At the ML-r2SCAN level, the IrNb₂ (10-11) surface (space group #191) shows an E_vac − E_F of 4.17 eV.
According to ML-r2SCAN, the Al₂Cd₆Te₉Br₁₄ (11-20) surface (space group #164) (from the bulk band edges) has an IP of 5.81 eV.
At the ML-r2SCAN level, a neutral selenium vacancy in InBiSe (space group #62) (Se-rich regime) shows a formation energy E_f of 2.41 eV.
At the ML-HSE06 level, Li4IBr2Cl (space group Pmn21) shows a predicted VBM–CBM gap of 5.79 eV.
At the ML-r2SCAN+rVV10 level, melt-quenched amorphous Ga–La–Sn–Nb–O (17.3 at.% Ga, 10.5 at.% La, 7.9 at.% Sn, 1.9 at.% Nb and 62.3 at.% O) (remark: a learned potential made the glass) shows a mass per unit volume of 5.84 g cm⁻³.
According to ML-r2SCAN, the TiZn₂Sn (110) surface (space group #123) has a surface energy per unit area of 1.12 J/m^2.
According to ML-r2SCAN, Sr2Au3Ga (space group Pmm2) has a rigidity modulus of 19.4 GPa.
According to ML-r2SCAN, La3Sn7 on GaN(0001) has an interfacial energy γ of 0.96 J/m^2.